Q: What does ML-DFT-HSE06 give for HgCuAlSe3 [P2_1/c, #14]?
A: The ε_∞ is 6.91.

Q: What does ML-r²SCAN+rVV10 give for Ba2OBrF [P3m1, #156]?
A: The hole effective mass is 9.1 m_e.

Task: estimate the ML-DFT-r2SCAN result for Sc8TaSb2Se7 [Cmmm].
Answer: incompressibility 80 GPa

Task: estimate the ML-DFT-r2SCAN result for Ge(110) covered by TiNiGa.
Answer: interfacial energy per unit area (γ_int) 0.75 J m-2